Estimates, from a fitted model

ML-estimated atomic volume [Å³]:
TbZn13 = 15.7
CsInSn2Te6 = 38
Sb2SF14 = 15.1
C13H12Te2 = 11.7
Sr4Ta2O9 = 15.3
Na2K6Ag24RuW6O36 = 15.4
AgMn7O12 = 10.3
Na2Mg5V4O16 = 11.5
Cs3Ti3Te11 = 36
Rb7O = 70
Ba4YCa3O9 = 17.8
Ni6TeO12 = 9.9
Lu5Pb3 = 27
Li3TbGe3H2O10 [Pnma, No. 62] = 11.5
Ba2Ce2Te3Ir4S10 = 23
Cs2SP2O5 = 21